Estimated by a model fitted to DFT

Crystal & Space group & Case & Theory & Remark & (3+/+) defect level below the bottom of the conduction band [eV] \\
\hline
quartz (SiO$_2$) & P3$_2$21 & Cu at an interstitial site neighboring an O vacancy & surrogate hybrid DFT (HSE06) & shallow levels aren't counted & 6.48 \\